Crystal  Method  Remark  Electron barrier [eV]
Rh (111) on a cubic ZnS (100) substrate  ML-r2SCAN+rVV10 with HSE06 band edges  this method failed a lab check  1.97
TiN (100) on a BaSiO3 (001) substrate  ML-r2SCAN+rVV10 with HSE06 band edges  this method failed a lab check  1.02
CuAl2 (101) on a Cu3TaSe4 (100) substrate  ML-r2SCAN+rVV10 with HSE06 band edges  this method failed a lab check  0.82
NbGa3 (001) on a Sr3Ti2O7 (001) substrate  ML-r2SCAN+rVV10 with HSE06 band edges  this method failed a lab check  0.09